{"compound": "Y0.6Al0.4O1.09N0.27–SiGe interface", "method": "ML-r2SCAN with hybrid band edges", "remark": "a learned potential made the glass; this method failed a lab check", "electron barrier [eV]": 1.83}
{"compound": "Ir4Ni5Ta", "space_group": "P42/nmc", "method": "ML-DFT-HSE06", "predicted band gap [eV]": 0.00}
{"compound": "orthorhombic inverse perovskite Ca3SiO", "space_group": "Pnma", "system": "point defect V_O, growth conditions giving the lowest defect formation energy", "method": "ML-r2SCAN+rVV10 with HSE06 band edges", "remark": "further charges may be stable", "formation energy with Fermi level in mid gap [eV]": 0.97}
{"compound": "LuPO4–1L-MoS2 interface", "method": "ML-r2SCAN with hybrid band edges", "remark": "a learned potential made the glass; this method failed a lab check", "electron barrier [eV]": 3.24}
{"compound": "1L-GaS contacted by Os(10-10)", "method": "ML-r2SCAN+rVV10 with HSE06 band edges", "remark": "this method failed a lab check", "electron barrier [eV]": 0.90}
{"compound": "LuGd3Ba2Te2Se6", "space_group": "P-1", "method": "ML-r2SCAN+rVV10", "hole mass [m_e]": 0.67}
{"compound": "TiSr3O5", "space_group": "I4/mcm", "method": "ML-DFT-r2SCAN", "formation energy [eV per atom]": -3.21}
{"compound": "1L-BiOCl contacted by Tl(10-10)", "method": "ML-r2SCAN+rVV10 with HSE06 band edges", "remark": "this method failed a lab check", "electron barrier [eV]": -0.38}